Estimated by a model fitted to DFT

Compound & Theory & Ideal work of separation [J/m2] \\
\hline
ZnGeP$_{2}$ (110)/MgS (100) interface & surrogate r2SCAN+rVV10 & 0.5 \\
TmAu (110)/PdTe (10$\bar{1}$0) interface & surrogate r2SCAN+rVV10 & 2 \\